Task: estimate the ML-r²SCAN+rVV10 with HSE06 band edges result for MgO2H2(0001) on a V2O5(001) substrate.
Answer: band offset VBM(MgO2H2) − VBM(V2O5) 1.78 eV

Task: estimate the ML-DFT (r2SCAN) result for HfTiRe2 intermetallic [Fm-3m, no. 225].
Answer: bulk modulus B_0 234 GPa

Task: estimate the ML-r²SCAN with HSE06 band edges result for a substitutional Y impurity at the Sr site in SrSi7P10 [P1, no. 1] (remark: further charges may be stable).
Answer: (+1/0) CTL above the VBM 1.25 eV

Task: estimate the ML-DFT (PBEsol) result for Sr5Mg6Ga6Sn2 intermetallic [P-1, no. 2].
Answer: predicted bandgap energy 0.00 eV

Q: What does ML-DFT (r2SCAN) give for CdSnTe2 (cadmium tin telluride) [I-42d, no. 122]?
A: The optical permittivity ε_opt is 11.2.

Q: What does ML-r²SCAN+rVV10 give for bilayer NbTe3 (remark: this method failed a lab check)?
A: The reversible work of separation per unit interface area is 0.409 J/m^2.

Task: estimate the ML-DFT (r2SCAN) result for CrMnRu2 [Amm2].
Answer: shear modulus G 94 GPa

Q: What does ML-DFT (r2SCAN) give for amorphous B0.43Si0.33Na0.17Nb0.07O1.57 (remark: a learned potential made the glass)?
A: The static k value is 5.12.

Task: estimate the ML-r²SCAN+rVV10 result for SrLaCuTe3 (strontium lanthanum copper telluride) [Pnma, no. 62].
Answer: isotope-pure κ_ph at T = 300 K, averaged over directions (BTE, r2SCAN) 1.11 W/m-K

Task: estimate the ML-r²SCAN+rVV10 result for RbLaW2O8 (rubidium lanthanum tungsten oxide) [C2/m, no. 12].
Answer: shear modulus G 42.1 GPa

Task: estimate the ML-r²SCAN+rVV10 with HSE06 band edges result for LiCl(100) on a BaS3(101) substrate.
Answer: band offset VBM(LiCl) − VBM(BaS3) -2.71 eV

Task: estimate the ML-r²SCAN+rVV10 result for bilayer CrPSe3 (remark: this method failed a lab check).
Answer: reversible work of separation per unit interface area 0.287 J/m^2